Estimated by a model fitted to DFT

* WC-type ZrTe(10-11)/trigonal Ta₂C(01-11) junction: ML-r2SCAN+rVV10 ideal work of separation (W_sep) 2.69 J m⁻²